Values estimated by a neural network for real and hypothetical materials (not simulated directly):

1. glassy Zr0.57Hf0.43O0.878N0.748: ML-DFT-r2SCAN (remark: a learned potential made the glass) dielectric constant κ (static) 27.5